- R32 Ni3S2(10-11) on Aea2 Si2CN4(100): ML-r²SCAN+rVV10 with HSE06 band edges (remark: this method failed a lab check) electron injection barrier 3.59 eV
- hexagonal MgB2(10-11)/defect chalcopyrite ZnAl2Se4(100) contact: ML-r²SCAN+rVV10 with HSE06 band edges (remark: this method failed a lab check) electron injection barrier 1.36 eV
- cubic ScPd3(100)/cubic Rb3AuO(110) contact: ML-r²SCAN+rVV10 with HSE06 band edges (remark: this method failed a lab check) electron injection barrier 0.22 eV
- cubic YSe(100)/monoclinic As2S3(010) contact: ML-r²SCAN+rVV10 with HSE06 band edges (remark: this method failed a lab check) electron injection barrier 1.03 eV
- trigonal Co2AlSi2(01-11)/orthorhombic AgCu2PS4(010) contact: ML-r²SCAN+rVV10 with HSE06 band edges (remark: this method failed a lab check) electron injection barrier 1.55 eV
- Pm-3m PrMg(110) on P63/mmc BN(0001): ML-r²SCAN+rVV10 with HSE06 band edges (remark: this method failed a lab check; 4f levels left out) electron injection barrier 1.45 eV
- β-Mo2N(001)/monoclinic Al2O3(100) contact: ML-r²SCAN+rVV10 with HSE06 band edges (remark: this method failed a lab check) electron injection barrier 1.68 eV
- I4/mcm V5Si3(110) on R3m GeTe(11-20): ML-r²SCAN+rVV10 with HSE06 band edges (remark: this method failed a lab check) electron injection barrier 0.54 eV
- tetragonal TiH2(101)/orthorhombic ScAlN2(010) [wurtzite (10-10)] contact: ML-r²SCAN+rVV10 with HSE06 band edges (remark: this method failed a lab check) electron injection barrier 1.82 eV
- cubic YH2(110)/monoclinic BiVO4(010) contact: ML-r²SCAN+rVV10 with HSE06 band edges (remark: this method failed a lab check) electron injection barrier 0.22 eV
- Pbam Ru5Si3(100) on P4/nmm SnO(001): ML-r²SCAN+rVV10 with HSE06 band edges (remark: this method failed a lab check) electron injection barrier -0.08 eV
- fcc Au(100)/cubic La2Hf2O7(110) contact: ML-r²SCAN+rVV10 with HSE06 band edges (remark: this method failed a lab check) electron injection barrier 3.08 eV
- monoclinic MoO2(10-1)/rock-salt MgO(100) contact: ML-r²SCAN+rVV10 with HSE06 band edges (remark: this method failed a lab check) electron injection barrier 4.92 eV
- rhombohedral Bi3Se4(0001)/orthorhombic SrCaSn(100) contact: ML-r²SCAN+rVV10 with HSE06 band edges (remark: this method failed a lab check) electron injection barrier 0.64 eV
- CsCl-type ThTe(110)/aragonite-type LaBO3(100) contact: ML-r²SCAN+rVV10 with HSE06 band edges (remark: this method failed a lab check) electron injection barrier 1.63 eV
- Pnma SrRuO3(100) on P63mc AlN(0001)A, fit 2: ML-r²SCAN+rVV10 with HSE06 band edges (remark: this method failed a lab check) electron injection barrier 3.59 eV
- I41/amd Zr9S2(001) on I-42d AgGaSe2(110): ML-r²SCAN+rVV10 with HSE06 band edges (remark: this method failed a lab check) electron injection barrier 0.14 eV
- monoclinic Pd7Se2(10-1)/orthorhombic Ca3SiO(001) contact: ML-r²SCAN+rVV10 with HSE06 band edges (remark: this method failed a lab check) electron injection barrier 0.84 eV
- fcc Al(111)/tetragonal LaCuOSe(100) contact: ML-r²SCAN+rVV10 with HSE06 band edges (remark: this method failed a lab check) electron injection barrier 1.38 eV
- ZrSi2-type HfGe2(010)/orthorhombic perovskite NaMgF3(010) contact: ML-r²SCAN+rVV10 with HSE06 band edges (remark: this method failed a lab check) electron injection barrier 2.16 eV
- Fm-3m NiSi2(111) on Fm-3m ZrO2(110), fit 2: ML-r²SCAN+rVV10 with HSE06 band edges (remark: this method failed a lab check) electron injection barrier 0.90 eV
- cubic Ca(100)/tetragonal CdSiAs2(110) contact: ML-r²SCAN+rVV10 with HSE06 band edges (remark: this method failed a lab check) electron injection barrier 0.44 eV
- α-Pt2Si(101)/zircon-type HfSiO4(100) contact: ML-r²SCAN+rVV10 with HSE06 band edges (remark: this method failed a lab check) electron injection barrier 3.03 eV
- B2 HoMg(111)/cubic SrTiO3(100) contact: ML-r²SCAN+rVV10 with HSE06 band edges (remark: this method failed a lab check; 4f levels left out) electron injection barrier 0.09 eV